Surrogate-model predictions

{"compound": "argutite (GeO2)", "system": "pair made of lanthanum replacing germanium and sulfur replacing oxygen (La_Ge–S_O)", "method": "estimated HSE", "association energy (neutral defects, positive if bound) [eV]": 0.87}
{"compound": "alpha-Al2O3", "system": "pair made of iron replacing aluminum and phosphorus replacing oxygen (Fe_Al–P_O)", "method": "ML-estimated HSE", "remark": "shallow levels aren't counted", "double donor level (+/2+) above Ev [eV]": 2.23}
{"compound": "zinc-blende BAs", "system": "pair made of calcium replacing boron and indium replacing boron (Ca_B–In_B)", "method": "ML-predicted HSE", "remark": "shallow levels aren't counted", "donor level (0/+) above Ev [eV]": 0.38}
{"compound": "β-Ga2O3", "system": "interstitial arsenic diffusion, +1 charge state", "method": "surrogate r²SCAN", "migration barrier [eV]": 0.54}
{"compound": "AlN", "system": "interstitial platinum diffusion, +2 charge state", "method": "ML-predicted HSE", "migration barrier [eV]": 1.75}
{"compound": "rhombohedral LaAlO3", "space_group": "R-3c", "system": "pair made of germanium replacing lanthanum and magnesium replacing aluminum (Ge_La–Mg_Al)", "method": "surrogate HSE", "association energy (n-type limit, EF = Ec, positive if bound) [eV]": -0.22}
{"compound": "cubic diamond (C)", "system": "pair made of an interstitial hydrogen atom and an interstitial vanadium atom", "method": "ML-estimated HSE", "remark": "shallow levels aren't counted", "acceptor ionization energy (-/0) [eV]": 5.25}
{"compound": "CdTe", "system": "oxygen–vacancy pair moving on the tellurium sublattice, +4 charge state", "method": "surrogate HSE", "migration barrier [eV]": 1.17}
{"compound": "Si", "system": "pair made of a substitutional vanadium impurity and a native silicon interstitial", "method": "ML-estimated HSE", "association energy ((vanadium_Si-Si_i)^{-} formed from vanadium_Si^{-} + Si_i^{0}, positive if bound) [eV]": 2.06}
{"compound": "zinc-blende ZnS", "space_group": "F-43m", "system": "pair made of phosphorus replacing zinc and an interstitial hydrogen atom (P_Zn–H_i)", "method": "surrogate HSE", "association energy ((P_Zn-H_i)^{2+} formed from P_Zn^{+} + H_i^{+}, positive if bound) [eV]": 0.19}
{"compound": "monoclinic ZrO2", "system": "pair made of tin replacing zirconium and a missing zirconium atom (Sn_Zr–v_Zr)", "method": "surrogate HSE", "association energy (neutral defects, positive if bound) [eV]": 0.18}
{"compound": "m-HfO2", "system": "pair made of silver replacing hafnium and nitrogen replacing oxygen (Ag_Hf–N_O)", "method": "ML-HSE", "remark": "shallow levels aren't counted", "transition level (4-/2-) above Ev [eV]": 2.91}
{"compound": "cassiterite (SnO2)", "system": "pair made of barium replacing tin and zinc replacing tin (Ba_Sn–Zn_Sn)", "method": "estimated HSE", "association energy (neutral defects, positive if bound) [eV]": 1.86}
{"compound": "tetragonal SnO", "system": "pair made of beryllium replacing tin and chlorine replacing oxygen (Be_Sn–Cl_O)", "method": "surrogate HSE", "remark": "shallow levels aren't counted", "donor level (0/+) above Ev [eV]": 0.27}
{"compound": "α-quartz SiO2", "system": "pair made of boron replacing silicon and a native oxygen interstitial (B_Si–O_i)", "method": "estimated HSE", "association energy ((B_Si-O_i)^{3-} formed from B_Si^{-} + O_i^{2-}, positive if bound) [eV]": -1.65}
{"compound": "bixbyite In2O3", "space_group": "Ia-3", "system": "pair made of manganese replacing indium and a native oxygen interstitial (Mn_In–O_i)", "method": "surrogate HSE", "remark": "shallow levels aren't counted", "donor level (0/+) above Ev [eV]": 1.39}
{"compound": "hexagonal BN", "system": "pair made of an interstitial cobalt atom and an interstitial hydrogen atom (Co_i–H_i)", "method": "surrogate HSE", "remark": "shallow levels aren't counted", "donor level (0/+) above Ev [eV]": 2.68}
{"compound": "Si2N2O", "space_group": "Cmc21", "system": "As on N's site next to Sn on Si's site", "method": "ML-HSE", "remark": "shallow levels aren't counted", "double donor level (+/2+) below Ec [eV]": 6.12}
{"compound": "zinc-blende GaP", "space_group": "F-43m", "system": "Ge on Ga's site next to Mo on Ga's site", "method": "ML-estimated HSE", "remark": "shallow levels aren't counted", "donor level (0/+) above Ev [eV]": 1.4}
{"compound": "beta-Si3N4", "space_group": "P63/m", "system": "Li on Si's site next to interstitial O", "method": "surrogate HSE", "association energy (neutral defects, positive if bound) [eV]": 1.85}
{"compound": "bixbyite Sc2O3", "system": "tantalum–vacancy pair moving on the scandium sublattice, -1 charge state", "method": "estimated HSE", "migration barrier [eV]": 3.24}
{"compound": "ZnO", "system": "interstitial barium diffusion, +2 charge state", "method": "surrogate r²SCAN", "migration barrier [eV]": 0.74}
{"compound": "3C-SiC", "system": "pair made of yttrium replacing silicon and an interstitial vanadium atom", "method": "ML-estimated HSE", "association energy ((Y_Si-vanadium_i)^{+} formed from Y_Si^{-} + vanadium_i^{2+}, positive if bound) [eV]": 1.67}
{"compound": "ceria (CeO2)", "system": "pair made of chlorine replacing oxygen and a missing cerium atom (Cl_O–v_Ce)", "method": "ML-HSE", "association energy ((Cl_O-v_Ce)^{0} formed from Cl_O^{+} + v_Ce^{-}, positive if bound) [eV]": 2.25}